Estimates, from a fitted model

For each compound: ML-estimated second-order elastic constant C13 [gigapascals]; ML-estimated shear modulus [GPa]
CaMg(PdO3)2 = 100, 77
HfCu2 = 100, 51
Pb0.9In0.1S1.968 = 22, 18.5
InAsS4 = 22, 11.8
Sr(HO)2 = 10, 19.6
Ge0.95Si0.05O2 = 48, 39.0
AlSe = 11, 18.1
Mg0.982Mn0.018O2K2 = 29, 21.5
GeSiO4 = 28, 36.3
TbGaO3 = 140, 92
InGa2P3 = 51, 45.0
CsYF4 = 29, 19.4
RhF2 = 110, 30.0
BZnGa = 58, 68
NiAgBr3 = 17, 10.5
InSbS4 = 19, 15.2